Surrogate-model predictions

diamond-cubic Ge (Fd-3m), As_Ge-Na_Ge pair by surrogate HSE06 (remark: shallow levels aren't counted) => 0/-1 ionization level above the VBM 0.32 eV